At the ML-r2SCAN+rVV10 level, the (100) facet of orthorhombic Mg2Zn2N2FBr (Pbca) shows a surface formation energy of 0.88 J m⁻².
According to ML-r²SCAN, the (111) surface of NaBaZrTaO6 (F-43m) has a surface formation energy of 1.45 J m⁻².
At the ML-r²SCAN level, the (103) facet of orthorhombic CuZnAuO4 (Imma) shows a surface formation energy of 0.92 J m⁻².
At the ML-r2SCAN+rVV10 level, the (0001) facet of rhombohedral MnZr6Br12 (R-3) shows a surface formation energy of 0.17 J m⁻².
At the ML-r2SCAN+rVV10 level, the (111) facet of monoclinic C16H16N2 (P21/c) shows a surface formation energy of 0.13 J m⁻².
At the ML-r²SCAN level, the (0001) surface of Ho9SeS2N6 (P-31m) shows a surface formation energy of 1.31 J m⁻².
According to ML-r2SCAN+rVV10, the (10-1) facet of monoclinic Li2AuAsS4 (P21/m) has a surface formation energy of 0.28 J m⁻².
At the ML-r²SCAN level, the (102) facet of orthorhombic ZnGeAsP (I212121) shows a surface formation energy of 0.83 J m⁻².